Machine-learning estimates, not calculations

When a single Li atom replacing Zn in the first coordination shell of a single Si atom replacing O in crystalline InGaZnO4, with Ga and Zn ordered in rows is calculated with estimated HSE06 (remark: shallow levels aren't counted), the position of the +3/+1 level above the VBM is 2 eV.
We ran ML-predicted HSE06 on Al on Si's site next to Cu on Si's site in alpha-quartz SiO2 [P3221] (remark: shallow levels aren't counted) and found that its ε(-1/-2) above the valence band maximum is 2.76 eV.